La9In5S21 (space group R3) by ML-r²SCAN → mh* (∥ c) 1.70 mₑ
TaV2Co2SbO12 (space group P-31c) by ML-r2SCAN+U → mh* (∥ c) 7.9 mₑ
ScBO3 (space group R-3c) by ML-r²SCAN → mh* (∥ c) 3.1 mₑ
AlB2P3 (space group R3) by ML-r²SCAN → mh* (∥ c) 0.59 mₑ
RbBeScSe3 (space group Cmcm) by ML-r2SCAN+rVV10 → mh* (∥ c) 1.91 mₑ
C3H6N8 (space group P-1) by ML-r2SCAN+rVV10 → mh* (∥ c) 5.1 mₑ
CdBa4Te4S (space group Imm2) by ML-r2SCAN+rVV10 → mh* (∥ c) 1.36 mₑ
YScCu2BiSbS6 (space group P-1) by ML-r²SCAN → mh* (∥ c) 1.14 mₑ